Estimates, from a fitted model

Columns: ML-estimated volume per atom V₀ [Å^3]; ML-estimated formation enthalpy [eV/atom]
NpBr5 | 33.4 -1.3
ThFeSe3 | 23.0 -1.3
Na3UO4I | 18.67 -2.5
K2UNi3Se6 | 23.8 -0.9
NpPtO | 16.15 -2.1
VPu3CBr3 | 23.7 -1.3
Sc2Ba5UIn2ClO13 | 16.27 -3.2
UFe2Si0.32AsC3.68O6 | 15.87 -1.4